Values estimated by a neural network for possibly hypothetical materials (not calculations):

- CoZrF6 (R-3m): ML-r²SCAN+U electron band mass 22.6 m_0
- SnAgAsO5 (C2/c): ML-r2SCAN electron band mass 0.31 m_0